{"formula": "ZnAlTiO4", "sg": "R3m", "xc": "ML-r2SCAN meta-GGA", "electronic dielectric permittivity εel (r2SCAN meta-GGA)": 4.60}
{"formula": "Al6WO12", "sg": "R-3", "xc": "ML-r2SCAN meta-GGA", "electronic dielectric permittivity εel (r2SCAN meta-GGA)": 3.87}